Rough figures, taken from calculations and perturbed at random.

Evaluating the unrelaxed work of separation for a Sb3W/a-ZrO2 gate stack (remark: a learned potential made the glass) with approximate r²SCAN gives about 0.31 J/m².
According to approximate HSE, the transition level below conduction band (+6/+4) for a complex of a F interstitial defect and O-site N in baddeleyite (zirconia) (remark: N_O–F_i(+6) can rearrange into a lower defect; the host may rearrange around N_O–F_i(+6); N_O–F_i(+6) may not be converged; N_O–F_i(+4) can rearrange into a lower defect; the host may rearrange around N_O–F_i(+4); N_O–F_i can rearrange into a lower defect) equals 4.86 eV.
We report the approximate r²SCAN binding energy (positive if they attract) (C_O(+2) + Ti_Zr(0) → C_O–Ti_Zr(+2)) for C on O's site next to Ti on Zr's site in monoclinic ZrO2 (P21/c) as 1.5 eV.
We report the approximate r²SCAN lowest energy found relative to the nearest pair (charge +2, 3.99 Å apart) for a complex of In-site Sn and O-site F in IGZO (P2/m, modeled as an ordered alloy) as about -0.3 eV.
As for the As–vacancy pair in carbon (Fd-3m), the binding energy (positive if they attract) (Fermi level at mid-gap) with approximate HSE comes out at 8.10 eV.
If approximate r²SCAN is used for a complex of S-site Cl and S-site Cl in 2H-molybdenum disulfide (remark: Cl_S–Cl_S(+2) has its parts in two layers), the resulting binding energy (positive if they attract) (Cl_S(+1) + Cl_S(+1) → Cl_S–Cl_S(+2)) is about -0.40 eV.
The entry for a GaPt/a-SiO2 gate stack (remark: a learned potential made the glass) records the approximate r²SCAN unrelaxed work of separation as 0.18 J/m².
The approximate r²SCAN transition level above valence band (+1/0) for a complex of Ga-site Si and Ga-site Fe in wurtzite gallium nitride is about 1.84 eV.
Property: migration barrier (within the (0 0 1) plane); system: Ga migration by the interstitial mechanism in YOF (R-3m, rhombohedral, charge +3) (remark: In r2SCAN a form with the displaced host atom further from the guest, or the host further rearranged, lies up to 0.4 eV below the lowest compact form; In r2SCAN the search met a form with two or more host atoms on other elements' sites, 2.1 eV under the path's top); approximate r²SCAN value: 1.84 eV.
Going by approximate r²SCAN+rVV10 with HSE06 band edges, the electron barrier for a film of Ag(111) on corundum-structured Ga2O3(01−12) should be about 1.09 eV.
Next is V_S-mediated N_S diffusion in bulk 2H-tungsten disulfide (-1 charge state), where approximate r²SCAN puts the migration barrier (within the (0 0 1) plane) at 3.2 eV.
Next is a complex of Sb on a lattice site and As on a lattice site in diamond cubic silicon (Fd-3m), where approximate HSE puts the binding energy (positive if they attract) (As_Si(+1) + Sb_Si(+1) + 2 e⁻ → As_Si–Sb_Si(0)) at -0.15 eV.
Note that the approximate dielectric-dependent hybrid + spin-orbit coupling electron barrier from the first layer into the second for the junction between PbSnO3 and Pb0.5Sr0.5SnO3 on a (001) Sr0.5Pb0.5SnO3 substrate (remark: this method failed a lab check: barrier for electrons) is 0.13 eV.
